Estimated by a model fitted to DFT

Compound	Theory	Remark	W_sep [J/m²]
Pmmn TaNi3(100) on I4/mmm In(101)	ML-r2SCAN+rVV10	-	2.55
film of SrHfO3(101) on SrBi2Ta2O9(100)	ML-r2SCAN+rVV10	-	1.94
film of ZrSe2(0001) on GdNbO4(110)	ML-r2SCAN+rVV10	-	0.42
film of Pd3Sn(111) on trigonal SiO2(10-10)	ML-r2SCAN+rVV10	this method failed a lab check: work of separation	1.83
Fm-3m NdS(100) on P63/mmc NiAs(10-10)	ML-r2SCAN+rVV10	-	1.42
film of Ti3Al(20-21) on ZrH2(101)	ML-r2SCAN+rVV10	-	2.82
film of Au(110) on RuB2(100)	ML-r2SCAN+rVV10	-	2.98
film of ZrTe2(0001) on PrHg(110)	ML-r2SCAN+rVV10	-	1.16
film of Cu2CdGeSe4(001) on cubic ZnS(100)	ML-r2SCAN+rVV10	-	0.61
Fm-3m ZrB12(110) on Fd-3m Ca2Ta2O7(110)	ML-r2SCAN+rVV10	this method failed a lab check: work of separation	1.49
film of VH2(111) on RbTbS2(0001)	ML-r2SCAN+rVV10	this method failed a lab check: work of separation	0.23
film of Sn(101) on CrI3(0001)	ML-r2SCAN+rVV10	this method failed a lab check: work of separation	0.41
interface between Ga(010) and IrO2(110) (rutile type)	ML-r2SCAN+rVV10	this method has passed no lab check, and failed one on pairs that react	2.61
interface between Pt(111) and OsO2(101) (rutile type)	ML-r2SCAN+rVV10	this method has passed no lab check, and failed one on pairs that react	2.15
film of YAg(100) on Ta5N6(0001)	ML-r2SCAN+rVV10	-	2.98
film of In(101) on Ta5Ge3(101)	ML-r2SCAN+rVV10	-	2.37
film of TiN(100) on ZrNi3(10-10)	ML-r2SCAN+rVV10	-	2.62
film of Hf3AlN(001) on Sn(100)	ML-r2SCAN+rVV10	-	2.47
film of MgAg(110) on RuSb2(110)	ML-r2SCAN+rVV10	this method failed a lab check: work of separation	1.57
film of VH2(111) on B6O(10-11)	ML-r2SCAN+rVV10	this method failed a lab check: work of separation	2.83
Tl(0001) on ZrO2(001) (baddeleyite structure)	ML-r2SCAN+rVV10	this method failed a lab check: a work of adhesion's change between two substrates	0.49
film of TlErS2(0001) on Ca2SnO4(010)	ML-r2SCAN+rVV10	-	0.47
film of Hf2Ge(101) on cubic C(111)	ML-r2SCAN+rVV10	this method failed a lab check: work of separation	5.1
film of CdBr2(0001) on Rb2PbCl6(111)	ML-r2SCAN+rVV10	-	0.19
film of Cr3C2(001) on PtSi(011)	ML-r2SCAN+rVV10	-	3.44
K(110) on TaN(10−11) (ε-TaN structure)	ML-r2SCAN+rVV10	this method has passed no lab check, and failed one on pairs that react	1.14
film of Ni3Si(100) on IrGe(001)	ML-r2SCAN+rVV10	-	3.86
film of Pd3B(001) on Bi2In4S9(001)	ML-r2SCAN+rVV10	this method failed a lab check: work of separation	1.38
film of SiC2N4(111) on PtF4(010)	ML-r2SCAN+rVV10	-	1.23
film of NbSe2(0001) on MgTe2O5(010)	ML-r2SCAN+rVV10	this method failed a lab check: work of separation	0.36
film of tetragonal MoO2(101) on Mg(10-11)	ML-r2SCAN+rVV10	-	2.06
film of MnO2(100) on c-BN(110)	ML-r2SCAN+rVV10	-	0.94